These calculated values have been blurred a little, so none is exact.

The value we adopt for the approximate r2SCAN with HSE06 band edges Schottky barrier Φp of OsB2 on GaAs(110) (remark: this method failed its lab check) is 0.42 eV.
Within the approximate HSE06 approximation, the solute energy relative to the main interface site (Si site, third atomic layer on the Si side) for P substituting for Ge or Si at the Ge/Si(001) heterointerface (incorporated dose: 1.69x10^14 at/cm2) takes the value 0.02 eV.
Our approximate HSE06 estimate of the transition level ε(3+/4+) measured from the VBM for N on O's site next to Zn on Al's site in α-Al2O3 (R-3c) (remark: N_O–Zn_Al(+4) may not be converged; the host may rearrange around N_O–Zn_Al(+3)) is about 0.1 eV.
The approximate r²SCAN ΔE_seg (Si₀.₅Ge₀.₅ bulk → interface) for Cl (interstitial) at the boundary between the Si₀.₅Ge₀.₅ layer and the underlying Si(110) (incorporated dose: 0.6x10^14 at/cm2) (remark: the alloy is an ordered stand-in) is about 0.06 eV.
